Properties of Be0.1Fe0.9O
ML-estimated band gap energy: 1.41 eV
Ga6Cs2Ge3Se14 is described by an ML-estimated energy gap of 2.32 electron-volts.
Reminder to self: ML-estimated highest phonon frequency of FeAlSr2O5 = 23.3 THz.
Here we consider CsSi3As3, which has an ML-estimated volume per atom of 29.1 Å³.
Likewise, TiIrAs possesses an ML-estimated bandgap of 2.63 electron-volts.
What's the ML-estimated transverse sound velocity of MoYC2? It's 4.12 km/s.
W2Sm2Na6I2O11 | ML-estimated band gap energy | 3.58 electron-volts
Zn2SiS4 (R-3) (room temperature) — ML-estimated formation enthalpy: -0.92 eV/atom
Panel (b): Si2NF5, room-temperature ML-estimated bandgap 8.5 eV.
Per our discussion, Ti5Ge24 [I-43m] has an ML-estimated volume per atom of 17.8 Å^3.
Ta4Ba5S15 displays an ML-estimated dielectric constant of 53.
Re: ML-estimated lattice constant c of I4/mcm Cd5PB2
It's 20.30 Å.
Does anyone have the ML-estimated incompressibility of B0.4Zr0.6H3.4 handy?
It's 55 GPa.
Keep in mind that the ML-estimated band gap of K3Ta2AsSe10.12S0.88 is 1.96 eV.
Subject: AlRh2Hf ML-estimated Debye temperature θ_D
Hi, the value is 312 K.
The ML-estimated Young's modulus E of Ag2Se0.9S0.1, for what it's worth, is 31 GPa.